# Predictions of a model fitted to DFT for real and hypothetical materials (not simulated directly)

[ML-DFT (r2SCAN)] Gd2Hf2O5Se2 in P-3m1: sub-gap reflectivity R = 0.164
[ML-hybrid DFT (HSE06)] CaCs6F8 in R-3: sub-gap reflectivity R = 0.0371
[ML-hybrid DFT (HSE06)] K2RbYF6 in C2/m: sub-gap reflectivity R = 0.0255
[ML-hybrid DFT (HSE06)] Ti2FeNiSb2 in R3m: sub-gap reflectivity R = 0.389
[ML-hybrid DFT (HSE06)] SrSbS3 in P21/c: sub-gap reflectivity R = 0.178
[ML-r²SCAN and r²SCAN+rVV10] BaSr3Te4 in Cmmm: sub-gap reflectivity R = 0.158
[ML-hybrid DFT (HSE06)] GdHf7Sc3C14O48 in P21/c: sub-gap reflectivity R = 0.0678
[ML-hybrid DFT (HSE06)] NaYb2F7 in Cmm2: sub-gap reflectivity R = 0.0363
[ML-hybrid DFT (HSE06)] Ra12In3GaSe16Br4 in P21/c: sub-gap reflectivity R = 0.140
[ML-r²SCAN+U and HSE06] LaFeTi2O7 in P21/c: sub-gap reflectivity R = 0.148
[ML-r²SCAN and r²SCAN+rVV10] MgZrP2 in I-42d: sub-gap reflectivity R = 0.256
[ML-hybrid DFT (HSE06)] BaYSi4N7 in P63mc: sub-gap reflectivity R = 0.135
[ML-hybrid DFT (HSE06)] Y8ZnSe7O30F8 in P2/c: sub-gap reflectivity R = 0.0661
[ML-DFT (r2SCAN)] Mn3Al3N31 in I-4: sub-gap reflectivity R = 0.110
[ML-DFT (r2SCAN)] SrZnOSe in P63mc: sub-gap reflectivity R = 0.139
[ML-DFT (r2SCAN)] Li4GaRuO6 in C2: sub-gap reflectivity R = 0.145
[ML-r²SCAN+U and HSE06] ZrSc2TeO8 in Cmmm: sub-gap reflectivity R = 0.110
[ML-DFT (r2SCAN)] RbAl5MoS10 in P21/m: sub-gap reflectivity R = 0.159
[ML-r²SCAN+U+rVV10 and HSE06] Mg2CoC5O9F6 in P21/c: sub-gap reflectivity R = 0.0430
[ML-hybrid DFT (HSE06)] Tl2Sb2Te4O13 in C2/c: sub-gap reflectivity R = 0.118
[ML-hybrid DFT (HSE06)] InGaAs2S8 in F222: sub-gap reflectivity R = 0.126
[ML-hybrid DFT (HSE06)] Rb8Np3UCl24 in P2/m: sub-gap reflectivity R = 0.0596
[ML-hybrid DFT (HSE06)] K13Hf6Ni2Br27Cl10 in P21: sub-gap reflectivity R = 0.073
[ML-r²SCAN and r²SCAN+rVV10] Cd3In3Cu2Cl11 in P-1: sub-gap reflectivity R = 0.116
[ML-hybrid DFT (HSE06)] SrCa3Hf2Ti2O12 in Pmc21: sub-gap reflectivity R = 0.124
[ML-DFT (r2SCAN)] Cs2Ba2O3 in P21/c: sub-gap reflectivity R = 0.101
[ML-hybrid DFT (HSE06)] Br2O3 in P212121: sub-gap reflectivity R = 0.106
[ML-hybrid DFT (HSE06)] SrCa2MnSe4 in Cmcm: sub-gap reflectivity R = 0.150
[ML-DFT (r2SCAN)] Sr2TaAl4NO9 in Fm-3m: sub-gap reflectivity R = 0.080
[ML-r²SCAN and r²SCAN+rVV10] Cs2LiYCl6 in Fm-3m: sub-gap reflectivity R = 0.0661
[ML-hybrid DFT (HSE06)] V2W2O11 in R-3m: sub-gap reflectivity R = 0.154
[ML-hybrid DFT (HSE06)] K2LiLaF6 in Fm-3m: sub-gap reflectivity R = 0.0331